1. orthorhombic La3TaO7 in C222_1: ML-r2SCAN meta-GGA vibrational Helmholtz free energy at 200 K 40.8 meV per atom
2. monoclinic KHo(CO3)2 in C2/c: ML-r2SCAN meta-GGA zone-center wavenumber ν_LO of the highest longitudinal mode 1635 cm-1